# Neural-network predictions for possibly hypothetical materials

compound, space group, functional, Abbe value
Hg2MnWO6, Pm, ML-r2SCAN+U shifted to the HSE06 gap, 11.3
YBiGa6(BO3)8, P2, ML-r2SCAN+U shifted to the HSE06 gap, 48.9